{"compound": "RbTl2F3", "space_group": "I4/mmm", "method": "ML-r2SCAN+rVV10", "hole eff. mass (ab plane) [mₑ]": 1.06}